Surrogate-model predictions

Calculations on Pm-3m Pd3Sn(111) on P6/mmm NbAu2(10-10) with estimated r²SCAN+rVV10 yield an interface separation energy of 4.11 J m⁻². With estimated r²SCAN+rVV10, we obtain for Fm-3m PtSn₂(110) on a Fm-3m ZrN(100) substrate an interface separation energy of 1.59 J m⁻². Calculations on P4/mmm Ba₂Nb₅O₉(001) on an Im-3m Na(110) substrate with estimated r²SCAN+rVV10 yield an interface separation energy of 1.14 J m⁻². With estimated r²SCAN+rVV10, we obtain for Pnma Ca₂Sn(001) on a P2/c InTaO₄(110) substrate an interface separation energy of 2.4 J m⁻². Calculations on I41/amd Sn(110) on P42/mnm TaO2(100) with estimated r²SCAN+rVV10 yield an interface separation energy of 0.7 J m⁻². Calculations on I4/mcm Zr2Si(001) on Pm-3m HfRu(100) with estimated r²SCAN+rVV10 yield an interface separation energy of 5.69 J m⁻². Calculations on P4₂/mnm MoO₂(100) on an Im-3m Ta(100) substrate with estimated r²SCAN+rVV10 yield an interface separation energy of 3.43 J m⁻². With estimated r²SCAN+rVV10, we obtain for P213 RhSi(110) on I-42d CuInSe2(110) (remark: this method failed a lab check: work of separation) an interface separation energy of 1.19 J m⁻². Calculations on R-3 Pd₂₀Te₇(11-20) on a R-3m RbHoSe₂(10-14) substrate with estimated r²SCAN+rVV10 (remark: this method failed a lab check: work of separation) yield an interface separation energy of 0.91 J m⁻². With estimated r²SCAN+rVV10, we obtain for R-3m Ti5Al2C3(0001) on P21/m Ir4Si5(001) an interface separation energy of 4.55 J m⁻². With estimated r²SCAN+rVV10, we obtain for P4/mmm FePt(101) on a P6₃/mmc BaNiO₃(11-20) substrate (remark: this method failed a lab check: work of separation) an interface separation energy of 1.53 J m⁻². With estimated r²SCAN+rVV10, we obtain for P6₃/mmc Co(0001) on a P-3m1 SrMg₂As₂(0001) substrate (remark: this method failed a lab check: work of separation) an interface separation energy of 1.39 J m⁻². Calculations on Fm-3m HoS(100) on Fm-3m K2S(110) with estimated r²SCAN+rVV10 (remark: this method failed a lab check: work of separation) yield an interface separation energy of 0.58 J m⁻². With estimated r²SCAN+rVV10, we obtain for P-3m1 Sb₂Te(0001) on a Fd-3m YIr₂(100) substrate an interface separation energy of 2 J m⁻². With estimated r²SCAN+rVV10, we obtain for Cmcm BaPd(010) on a P-4m2 CdZnTe₂(112) [zincblende (110)] substrate (remark: this method failed a lab check: work of separation) an interface separation energy of 0.83 J m⁻². Calculations on Pb(001) on top of LaAlO₃(10−10) with estimated r²SCAN+rVV10 (remark: this method failed a lab check: a work of adhesion's change between two substrates) yield a work of interfacial separation per unit area of 0.49 J m⁻². With estimated r²SCAN+rVV10, we obtain for La(111) on top of Y₂Si₂O₇(111) (remark: this method failed a lab check: a work of adhesion's change between two substrates) a work of interfacial separation per unit area of 1.27 J m⁻². Calculations on P4/mmm BaNb₄O₆(100) on a P6₃/mmc PtSn(10-10) substrate with estimated r²SCAN+rVV10 yield an interface separation energy of 2.19 J m⁻². Calculations on Im-3m W(111) on a Ccce AuSn₄(001) substrate with estimated r²SCAN+rVV10 yield an interface separation energy of 3.01 J m⁻². Calculations on P6₃/mmc MnBi(10-10) on a Fm-3m CaF₂(110) substrate with estimated r²SCAN+rVV10 (remark: this method failed a lab check: work of separation) yield an interface separation energy of 0.26 J m⁻². With estimated r²SCAN+rVV10, we obtain for Cmcm BaPdS₂(110) on a P-62m SrAs(10-10) substrate an interface separation energy of 0.75 J m⁻². With estimated r²SCAN+rVV10, we obtain for Cmcm InVO₄(010) on a Cccm SrGa₂Te₄(010) substrate an interface separation energy of 0.89 J m⁻². With estimated r²SCAN+rVV10, we obtain for Na(110) on top of La-terminated La₂SiO₅(010) (remark: this method failed a lab check: a work of adhesion's change between two substrates) a work of interfacial separation per unit area of 0.49 J m⁻². Calculations on V(110) on top of SrMoO₄(001) with estimated r²SCAN+rVV10 (remark: this method failed a lab check: a work of adhesion's change between two substrates) yield a work of interfacial separation per unit area of 2.7 J m⁻². With estimated r²SCAN+rVV10, we obtain for Fm-3m NiSi2(110) on Pm-3m ScPt(110) an interface separation energy of 2.55 J m⁻². With estimated r²SCAN+rVV10, we obtain for Pm-3m LaZn(110) on Cmcm Hf3AlN(021) an interface separation energy of 2.54 J m⁻². With estimated r²SCAN+rVV10, we obtain for Fm-3m YB₁₂(111) on a P6₃/mmc SrAgP(0001) substrate (remark: this method failed a lab check: work of separation) an interface separation energy of 1.32 J m⁻². With estimated r²SCAN+rVV10, we obtain for P6₃/mmc RhTe(10-10) on a Pm-3m YZn(100) substrate an interface separation energy of 2.79 J m⁻². With estimated r²SCAN+rVV10, we obtain for P6₃/mmc Nb₂AlC(0001) on a P6₃mc GaN(0001)A substrate (remark: this method failed a lab check: work of separation) an interface separation energy of 4.6 J m⁻². Calculations on F-43m ZnTe(110) on a P2₁/c ZrO₂(11-1) substrate with estimated r²SCAN+rVV10 yield an interface separation energy of 0.52 J m⁻². Calculations on Fm-3m Co(111) on P-62m CaAgAs(10-10) with estimated r²SCAN+rVV10 (remark: this method failed a lab check: work of separation) yield an interface separation energy of 2.42 J m⁻². With estimated r²SCAN+rVV10, we obtain for F-43m CdSe(110) on a F-43m BN(110) substrate an interface separation energy of 0.38 J m⁻².